junction between In0.8125Ga0.1875As and Al0.3125Ga0.6875As0.9375Sb0.0625 grown on InP(110) by ML-HSE06+SOC (remark: this method failed a lab check) => hole barrier from the first layer into the second 0.09 eV
junction between AlAs0.875Sb0.125 and ZnS0.625Te0.375 grown on GaAs(001) by ML-HSE06+SOC (remark: this method failed a lab check) => hole barrier from the first layer into the second 0.32 eV
junction between AlP and AlP0.25Sb0.75 grown on GaAs(001) by ML-HSE06+SOC (remark: this method failed a lab check) => hole barrier from the first layer into the second -1.37 eV
junction between AlAs0.625Sb0.375 and InAs0.3125P0.6875 grown on InP(001) by ML-HSE06+SOC (remark: this method failed a lab check) => hole barrier from the first layer into the second 0.17 eV